Estimates, from a fitted model

# ML-estimated Young's modulus [gigapascals]; ML-estimated volume per atom [Å^3]; ML-estimated Debye temperature Θ_D [K]; ML-estimated modulus of compression [GPa]; ML-estimated formation energy [eV/atom]
Ti7Hf3Si7N3: 300 13.9 538 179 -1.15
Mg$_{2.98}$Y$_{0.02}$Sb$_{2}$: 40 26 226 38.6 -0.49
GeY$_{3}$: 90 27 277 57 -0.62
Br$_{4}$H$_{2}$HgK$_{2}$O: 17 25 133 16.0 -1.20
Ge$_{5}$Zr$_{2}$: 190 17.9 414 114 -0.61
Al$_{0.8}$Co$_{6.32}$W$_{0.528}$Fe$_{0.352}$ (Pm$\bar{3}$m, no. 221): 230 11.6 436 195 -0.10
Sr4Ag3Ge20: 69 22 245 61 -0.26
Ir$_{3}$Sn: 260 15.3 254 276 -0.17